Machine-learning estimates for real and hypothetical materials (not first-principles results).

With ML-r²SCAN with HSE06 band edges, we obtain for a S<sub>F</sub> center in BaGaF<sub>5</sub> (P2<sub>1</sub>2<sub>1</sub>2<sub>1</sub>) (remark: further charges may be stable) a transition level above valence band (+1/0) of 3.56 eV.

With ML-r²SCAN+rVV10, we obtain for Pd (001) on top of Si-terminated CoSi (111) (FeSi structure) (remark: this method failed a lab check) a work of separation of 4.02 J/m².

Calculations on a Br<sub>O</sub> center in CaAs<sub>2</sub>O<sub>6</sub> (P-31m) with ML-HSE06 (remark: further charges may be stable) yield a transition level above valence band (+1/0) of 4.65 eV.

Calculations on a Pd<sub>Bi</sub> center in La<sub>3</sub>Bi<sub>5</sub>O<sub>8</sub>I<sub>4</sub>Cl<sub>4</sub> (Cmm2) with an ML model of the study of a defect (r²SCAN+rVV10, against HSE06's band edges, with one trapped carrier's self-interaction removed) (remark: further charges may be stable) yield a defect's formation energy in mid-gap, under the growth that favours it of 1.58 eV.

Calculations on GaSi<sub>2</sub>Sb (Pm) with ML-r²SCAN+rVV10 yield a bulk modulus of 68 GPa.

With ML-r2SCAN, we obtain for Fe3Ge (Pm-3m) a mean linear thermal expansion at 300 K of 12.5 ppm/K.

With ML-r²SCAN+rVV10 with HSE06 band edges, we obtain for BiOCl monolayer in contact with ZrSiTe (remark: this method failed a lab check) an electron barrier of 0.21 eV.

With ML-r²SCAN+D4, we obtain for CdZn<sub>4</sub>Se<sub>4</sub>S (Imm2) a mean lattice thermal conductivity with one isotope of each element at 300 K by the Boltzmann equation in r2SCAN of 10.0 W/(m K).